These notes report only estimates from a machine-learned model of what the named methods would give, not calculations or measurements. Some random noise has been added.

The ML-estimated HSE06 interstitial-to-cluster binding energy for the complex formed when a single Mo interstitial joins the vacancy-centred Bi3V cluster in silicon (remark: all defects neutral) is 1.38 eV.
In the case of CuZn(110) on Mo2C(111) (ζ-Fe2N structure) with an amount of S equivalent to 0.29 ML trapped beneath the film (remark: this method has passed no lab check, and failed one on pairs that react), the relaxed work of separation (cost per unit area of detaching the film, with the impurity on the more favourable face) from ML-estimated r2SCAN+rVV10 is 1.69 J/m2.
Density functional theory with ML-estimated HSE06 puts the binding energy (cost of moving the two defects far apart, all species neutral) for Re occupying one Ge site adjacent to Cd on the Ge sublattice in SiGe, ordered as zinc blende (the real alloy is random) at about 0.79 eV.
We consider a vacancy decorated with two Ga and one B on adjacent substitutional sites in germanium, for which the ML-estimated HSE06 total binding energy (fully separated minus clustered, neutral charge states throughout) is 1.2 eV.
Going by ML-estimated HSE06, the capture energy (drop in energy on adding one neutral interstitial to the neutral cluster) for the defect in Si (Fd-3m) made by adding the Nb_i defect to the Ga3V complex should be about 2.3 eV.
